Machine-learning estimates for real and hypothetical materials

[ML-r2SCAN meta-GGA] Ca3In2As2P2 (I-43m) (remark: without LO-TO splitting): highest zone-center phonon frequency = 290 cm⁻¹
[ML-r2SCAN meta-GGA] La6PdGe2S14 (P3) (remark: without LO-TO splitting): highest zone-center phonon frequency = 428 cm⁻¹
[ML-r2SCAN meta-GGA] Fr15Ga6Fe4F45 (P2) (remark: without LO-TO splitting): highest zone-center phonon frequency = 602 cm⁻¹
[ML-HSEsol] zinc gallium sulfide (ZnGa2S4) (P-42m) (remark: without LO-TO splitting): highest zone-center phonon frequency = 385 cm⁻¹
[ML-r2SCAN meta-GGA] ScBiCl3F3 (P2/c) (remark: without LO-TO splitting): highest zone-center phonon frequency = 525 cm⁻¹
[ML-r2SCAN meta-GGA] Ca3GaAs3 (Cmce) (remark: without LO-TO splitting): highest zone-center phonon frequency = 273 cm⁻¹
[ML-r2SCAN meta-GGA] Mg5Co5Si3Ge2 (P-6m2) (remark: without LO-TO splitting): highest zone-center phonon frequency = 404 cm⁻¹
[ML-r2SCAN+rVV10] ScSbSe3 (P-62m) (remark: without LO-TO splitting): highest zone-center phonon frequency = 272 cm⁻¹
[ML-r2SCAN+rVV10] YMg3P3 (P-31m) (remark: without LO-TO splitting): highest zone-center phonon frequency = 375 cm⁻¹
[ML-HSE06 hybrid DFT] TlGeBO3 (P63) (remark: without LO-TO splitting): highest zone-center phonon frequency = 1333 cm⁻¹
[ML-r2SCAN meta-GGA] Sr2Bi2O7 (Cmcm) (remark: without LO-TO splitting): highest zone-center phonon frequency = 660 cm⁻¹
[ML-r2SCAN+rVV10] Cs2Ra2NpS7 (P21/c) (remark: without LO-TO splitting): highest zone-center phonon frequency = 460 cm⁻¹